Output of a DFT surrogate for real and hypothetical materials

Calculations on Zn$_{3}$In$_{3}$Ru$_{9}$Pt$_{2}$(100) in P4/mmm, tetragonal with ML-RPBE yield a N adsorption energy (RPBE) of -0.40 eV.
With ML-HSE06 hybrid DFT, we obtain for Be$_{4}$In$_{4}$AsP$_{3}$Se$_{4}$ in P-1, triclinic a high-frequency relative permittivity of 7.50.
With ML-r²SCAN+rVV10, we obtain for glassy Hf$_{31.3}$Si$_{6.4}$O$_{36.1}$N$_{26.2}$ (remark: a learned potential made the glass) an energy of formation from the elements of -2.72 eV atom⁻¹.
Calculations on TbNiGe in Pnma, orthorhombic with ML-r2SCAN meta-GGA yield an E$_{f}$ of -0.84 eV atom⁻¹.